Values estimated by a neural network for materials that may not exist.

formula	symmetry	system	method	remark	result
Mg₀.₆₇Ga₀.₁₉In₀.₀₉Zn₀.₀₅O₁.₁₄ glass	-	-	ML-r2SCAN+rVV10	a learned potential made the glass	density 4.06 g/cm³
Se₀.₅₄Ge₀.₂₄Te₀.₁₅Si₀.₀₇ glass	-	-	ML-HSE06	a learned potential made the glass	estimated gap without tail states 1.99 eV
Pa₃Tc₂ZrMg₃	C2/m, monoclinic	-	ML-r²SCAN	-	formation energy -0.12 eV per atom
La₀.₄₈Zn₀.₃₉Ca₀.₁₃O₁.₂₄ glass	-	-	ML-r²SCAN	a learned potential made the glass	static dielectric constant 19.9
La₁₀N₃Al₃	P-62m, hexagonal	-	ML-r2SCAN+rVV10	-	estimated band gap 0.00 eV
Ba₄Ge₂Te₅Se₃	P1, triclinic	-	ML-HSE06	-	estimated band gap 1.41 eV
La₅YGe₄	P1, triclinic	-	ML-r²SCAN	-	shear modulus 28.0 GPa
Fe₅Ni₂Al₇	P2/m, monoclinic	(10-1) slab	ML-r²SCAN	-	surface energy 2.06 J/m²
Mg₃ScO₄	Pm-3m, cubic	-	ML-r²SCAN	without LO-TO splitting	highest zone-center phonon 531 cm⁻¹
bcc Sr	-	Al in dilute solid solution	ML-r²SCAN	-	heat of solution from its element 0.25 eV
B₆O	R-3m, rhombohedral	Cl_O defect, in the growth that favours it most	ML-r2SCAN with HSE06 band edges	further charges may be stable	formation energy with Fermi level in mid gap 2.40 eV
amorphous Sb31Se69	-	-	ML-HSE06	a learned potential made the glass	estimated gap without tail states 1.41 eV